orthorhombic AgPt3Ca4 in No. 25 by ML-r²SCAN => Drude plasma energy ħΩ_p 3.7 eV
tetragonal Sn2Cu2Ce in No. 129 by ML-r²SCAN => Drude plasma energy ħΩ_p 3.5 eV
triclinic Ir2Mn2AcCa3O12 in No. 1 by ML-r²SCAN+U => Drude plasma energy ħΩ_p 1.0 eV
cubic Be2PdRh in No. 225 by ML-r²SCAN => Drude plasma energy ħΩ_p 6.8 eV
tetragonal AuCr2Hf3 in No. 123 by ML-r²SCAN => Drude plasma energy ħΩ_p 3.8 eV
tetragonal Ga3ZrLa2 in No. 139 by ML-r²SCAN+rVV10 => Drude plasma energy ħΩ_p 3.1 eV
monoclinic TiAsTe4 in No. 12 by ML-r²SCAN+rVV10 => Drude plasma energy ħΩ_p 3.5 eV
triclinic Sr6Zr4Bi3Te3Pt2 in No. 1 by ML-r²SCAN => Drude plasma energy ħΩ_p 1.5 eV
rhombohedral MgFe3Al2 in No. 166 by ML-r²SCAN => Drude plasma energy ħΩ_p 3.6 eV
orthorhombic Cr3SiTe4 in No. 65 by ML-r²SCAN => Drude plasma energy ħΩ_p 2.5 eV
TiMn15Ni16 in Fm-3m by ML-r²SCAN => Drude plasma energy ħΩ_p 4.6 eV
orthorhombic ScMnCr in No. 44 by ML-r²SCAN => Drude plasma energy ħΩ_p 2.1 eV
monoclinic Pd4Ir5Mn3Zr3Y2 in No. 6 by ML-r²SCAN => Drude plasma energy ħΩ_p 2.3 eV
NaHf2Zr2TlS8 in Cm by ML-r²SCAN => Drude plasma energy ħΩ_p 2.1 eV
triclinic MoAlTiScAs2P2 in No. 1 by ML-r²SCAN => Drude plasma energy ħΩ_p 1.4 eV
tetragonal Ag12Mn3Mo in No. 123 by ML-r²SCAN => Drude plasma energy ħΩ_p 4.6 eV